Learned estimates of DFT results for real and hypothetical materials (not calculations).

Formula & Symmetry & Functional & ε2 at 0.5 eV excluding the intraband (Drude) term \\
\hline
tetragonal Ga2PtNiLa & P4/nmm, no. 129 & ML-DFT-r2SCAN & 83 \\